However they are worded, all statements below give machine-learned estimates of the named method's results, not calculations or measurements. Some random noise has been added.

The ML-estimated r2SCAN+rVV10 relaxed film-substrate work of separation for the Au(001)/LiTaO3(10-10) boundary decorated with O at an areal density of 2.8 nm^-2 (remark: this method failed a lab check: a work of adhesion's change between two substrates) is 1.2 J m-2.
For the work of separation (relaxed, with the impurity staying on whichever surface gives the lower energy) of TiN(001)/NiGe(210) with N at a dose of 1.4e15 cm^-2 between film and substrate (remark: not checked against measurements), ML-estimated r²SCAN yields 0.3 J m-2.
The relaxed interfacial work of separation that ML-estimated r2SCAN+rVV10 assigns to the Ag(001)/W2C(111) stack with F at an areal density of 14.3 nm^-2 between the layers (remark: this method has passed no lab check, and failed one on pairs that react) is about 1.38 J m-2.
The ML-estimated r²SCAN result for the relaxed work of separation (cost per unit area of detaching the film, with the impurity on the more favourable face) of the Bi(0001)/CoSi2(110) interface with F at 2.29 monolayer coverage (remark: not checked against measurements) is about 0.17 J m-2.
The predicted relaxed interfacial work of separation for an interface holding N at an areal density of 12.0 nm^-2 between Cd(0001) and B-terminated NbB2(0001) (remark: not checked against measurements), using ML-estimated r²SCAN, is about 0.4 J m-2.
With exchange and correlation described by ML-estimated r²SCAN, the relaxed work of separation for Pd(001) deposited over H impurities at 8.0e14 cm⁻² on CdF2(111) (remark: not checked against measurements) is 0.5 J m-2.
The ML-estimated r2SCAN+rVV10 number for the relaxed separation work of the interface between Ni(111) and rutile-structured TiO2(101) containing 6.7e14 atoms/cm² of C (remark: this method failed a lab check: a work of adhesion's change between two substrates) is 1.2 J m-2.
With exchange and correlation described by ML-estimated r²SCAN, the relaxed work of separation for SrMoO4(001) coated with Ni(111), with S at a coverage of 1/3 ML at the boundary (remark: not checked against measurements) is about 0.23 J m-2.
If you need the work of separation (relaxed separated slabs minus the joined interface, per unit area, with the impurity on its preferred side) for the Au(001)/MoB2(10-14) interface with C at a dose of 1.4e15 cm^-2 (remark: not checked against measurements), ML-estimated r²SCAN gives 0.0 J m-2.
For an interface holding an amount of H equivalent to 0.56 ML between TiN(001) and Mo2C(111) (remark: not checked against measurements), the ML-estimated r²SCAN impurity-modified work of separation is about 1.1 J m-2.
System: NiAl(110) on Ta2C(01-12) with 11.8 atoms of O per square nanometre trapped beneath the film (remark: not checked against measurements); functional: ML-estimated r²SCAN; interfacial work of separation (both surfaces relaxed, impurity retained by the one that binds it more strongly): 1.2 J m-2.
With the ML-estimated r²SCAN functional, the separation energy per unit area (after relaxation, impurity kept on the side that minimizes the energy) for the Tl(0001)-on-Zr-terminated Zr2SnC(0001) interface carrying Al at a coverage of 1.29 ML (remark: not checked against measurements) works out to about 1.06 J m-2.
Based on ML-estimated r2SCAN+rVV10, the interfacial work of separation for the W(110)-on-LaScO3(100) interface carrying Cl at 7.7 atoms per nm² (remark: this method failed a lab check: a work of adhesion's change between two substrates) is estimated at 0.5 J m-2.
With the ML-estimated r²SCAN functional, the relaxed separation energy per unit area for the Pt3Sn(111)/S-terminated Ti2SC(0001) stack with 9.6 O atoms per square nanometre between the layers (remark: not checked against measurements) works out to 0.1 J m-2.
Using ML-estimated r2SCAN+rVV10, we find that the relaxed separation work (lower of the values for leaving the impurity on the film or on the substrate) for Ag(111) deposited over B at a coverage of 1/2 ML on C49-structured TiSi2(001) (remark: this method has passed no lab check, and failed one on pairs that react) is about 1.8 J m-2.
With exchange and correlation described by ML-estimated r2SCAN+rVV10, the separation energy per unit area (after relaxation, impurity kept on the side that minimizes the energy) for Sc2O3(110) coated with Mg(0001), with B at a dose of 8.1e14 cm^-2 at the boundary (remark: this method failed a lab check: a work of adhesion's change between two substrates) is 1.2 J m-2.
